tetragonal YSi2 (001)/PrOBr (001) interface by ML-r2SCAN+rVV10 with HSE06 band edges (remark: this method failed a lab check; 4f levels left out) → Schottky barrier height for electrons 1.98 eV
interface of InAs with Al0.3125Ga0.6875As0.0625Sb0.9375 on a (001) InP substrate by ML-HSE06 + SOC (remark: this method failed a lab check) → VBO (first layer − the second layer) -0.54 eV
Nb3Pt in contact with AlN (000-1) by ML-r2SCAN meta-GGA → interface energy E_int 2.32 J/m2
non-crystalline Hf20.6Al8.5Ba6.3Ti1.5O63.2 by ML-r2SCAN+rVV10 (remark: a learned potential made the glass) → Young's modulus 109 GPa
MgCo2Sr2O2S2 (I4/mmm, no. 139), neutral Sr vacancy defect, Sr-rich limit by ML-r2SCAN meta-GGA → formation enthalpy 4.24 eV
amorphous Co45B24Mg21Si10 oxynitride with 8% N by ML-r2SCAN+rVV10 (remark: a learned potential made the glass) → formation energy relative to the pure elements -2.24 eV per atom
interface of KTaO3 with PbGeO3 on a (001) NdGaO3 substrate by an ML model of a dielectric-dependent hybrid + SOC (remark: this method failed a lab check) → CBO (second layer − the first layer) -1.90 eV
CuLaBaTeSeS (Pnma, no. 62) by ML-r2SCAN+rVV10 → electron effective mass 0.61 m₀
Ga2MnF6 (C2/c, no. 15) by ML-r2SCAN+U → modulus of rigidity 15.0 GPa
Ga7TiBa8 (Cmcm, no. 63) by ML-r2SCAN meta-GGA → electrical resistivity at 300 K 192 μΩ·cm
BeTeO4 (I-4), at 300 K by ML-r2SCAN meta-GGA → κL (isotopically pure) 13.7 W/m·K
Pb3Se2S (P63/mmc) by ML-r2SCAN+rVV10 → electron effective mass 0.182 m₀
non-crystalline arsenic-antimony-tellurium-selenium-sulfur (17 at.% As, 13 at.% Sb, 13 at.% Te, 46 at.% Se and 11 at.% S) by ML-r2SCAN+D3 (remark: a learned potential made the glass) → predicted Eg (without band tails) 1.40 eV
In2TeSe4 (I4/m, no. 87), Sn-on-Te substitution by an ML model of the study of a defect (r2SCAN+rVV10, against HSE06's band edges) (remark: further charges may be stable) → ΔHf of the defect at EF = E_VBM + Eg/2 in its most favorable growth limit 0.88 eV
1L-Bi2Te3/Ga (010) interface by ML-r2SCAN+rVV10 with HSE06 band edges (remark: this method failed a lab check) → Schottky barrier height for electrons -0.73 eV
Ti2Al13Zn8SiPd4 (I4/mmm, no. 139) by ML-r2SCAN meta-GGA → bulk elastic modulus 116 GPa